# Learned estimates of DFT results for possibly hypothetical materials

HfInRh2 in P4/mmm by ML-r²SCAN -> formation energy -0.8 eV per atom